compound  space group  system  functional  remark  result
MoSe2(0001) covered by K3OI(100), lattice match 2  -  -  ML-r²SCAN+rVV10 with HSE06 band edges  -  valence offset (film less substrate) 0.48 eV
non-crystalline Ga25.3Zn15.8Sn1.7O57.2  -  -  ML-r²SCAN+rVV10  a learned potential made the glass  density 5.38 g/cm³
Cs3Na2NiCl9  P-3m1, no. 164  -  ML-r²SCAN+U+rVV10  -  predicted band gap 0.33 eV
Sm2O2S(0001) covered by trigonal GeO2(10-11)  -  -  ML-r²SCAN+rVV10 with HSE06 band edges  4f levels left out  valence offset (film less substrate) -2.26 eV
SrInF5  P21/c  -  ML-r²SCAN+U  -  shear modulus 27.5 GPa
non-crystalline zirconium-arsenic-selenium (51 at.% Zr, 25 at.% As and 24 at.% Se)  -  -  ML-r²SCAN+rVV10  a learned potential made the glass  Young's modulus 89 GPa
a-Al2O3–crystalline Hf3TaN4 interface  -  -  ML-r2SCAN  a learned potential made the glass  unrelaxed work of separation 0.98 J/m²
Mg10Zn15Po6Te9Se10  P1, no. 1  -  ML-DD-r²SCANH  -  predicted band gap 2.26 eV
Na2ZnHgGe2P14  P-1, no. 2  -  ML-HSEsol  without LO-TO splitting  highest zone-center phonon 476 cm⁻¹
WTa2  Immm, no. 71  neutral missing tantalum atom (VTa), Ta-rich chemical potentials  ML-r2SCAN  -  formation energy 3.73 eV
AlP/InxGa1−xAs (x = 0.3125) interface, strained to MgS0.5Te0.5 (110)  -  -  ML-HSE06 + spin-orbit coupling  this method failed a lab check  hole barrier from the first layer into the second -0.72 eV
LiAlS2  Pna21  (100) surface  ML-r²SCAN+rVV10  -  surface energy 0.75 J/m²